{"formula": "amorphous SiO2/HfO2 interface modified by an oxide layer of 50 at.% Ce and 50 at.% Pr on a cation basis", "xc": "ML-r2SCAN", "remark": "a learned potential made the glass; this method failed a lab check; the HfO2 is largely crystalline", "threshold voltage shift [V]": -0.53}